However they are worded, all statements below give machine-learned estimates of the named method's results, not calculations or measurements. Some random noise has been added.

Estimated r²SCAN+rVV10 predicts the work of separation (relaxed separated slabs minus the joined interface, per unit area, with the impurity on its preferred side) for a layer of cobalt(0001) on a substrate of aluminum nitride (101̄0) (wurtzite type) with a sheet density of 1.1e15 H atoms per cm² sandwiched between them (remark: this method failed its lab check) to be 1.5 J/m^2.
Note that the estimated r²SCAN+rVV10 relaxed work of separation (impurity left on the energetically preferred surface) for the gold(001)/Ru-ended ruthenium monosilicide (111) (caesium chloride type) interface with 2.6e14 B atoms per square centimetre (remark: this method has passed no lab check, and failed one on pairs that react) is about 2.97 J/m^2.
Note on an overlayer of silver(111) on molybdenum diboride (011̄2) (rhombohedral molybdenum diboride type) with an amount of C equivalent to 1/3 ML at the buried interface (remark: not checked against measurements): work of adhesion (energy per area to part the interface into relaxed surfaces, leaving the impurity where the energy is lower) with estimated r2SCAN meta-GGA is 1.1 J/m^2.
This section concerns a layer of titanium aluminide (101) on a substrate of Hf-ended strontium hafnate (101) (orthorhombic perovskite type) with 1.2e15 atoms/cm² of B sandwiched between them (remark: not checked against measurements), whose relaxed separation work in estimated r2SCAN meta-GGA is 1.1 J/m^2.
In this work, the work of adhesion (energy per area to part the interface into relaxed surfaces, leaving the impurity where the energy is lower) for the molybdenum(110)/Sr-ended strontium zirconate (101) (orthorhombic perovskite type) interface after the addition of 10.4 atoms/nm² of Cl (remark: this method failed a lab check: a work of adhesion's change between two substrates) at the estimated r²SCAN+rVV10 level is 0.74 J/m^2.
Method: estimated r2SCAN meta-GGA; property: work of adhesion (energy per area to part the interface into relaxed surfaces, leaving the impurity where the energy is lower); structure: the CuAu(101)/tantalum carbide (001) (rock salt type) interface after the addition of 12.6 atoms/nm² of S (remark: not checked against measurements); value: about 0.6 J/m^2.
Q: What is the estimated r²SCAN+rVV10 film-substrate work of separation (including relaxation, with the impurity remaining on the surface where it is more stable) for the interface between gold(001) and nickel germanide (011) (MnP type) containing N at an areal density of 3.7 nm^-2 (remark: this method has passed no lab check, and failed one on pairs that react)? A: 1.90 J/m^2.
The estimated r²SCAN+rVV10 value of the separation energy per unit area (after relaxation, impurity kept on the side that minimizes the energy) for molybdenum(110) bonded to zirconia(001) (tetragonal zirconia structure) with O impurities at 1.1e15 cm⁻² in between (remark: this method failed a lab check: a work of adhesion's change between two substrates) is 0.6 J/m^2.
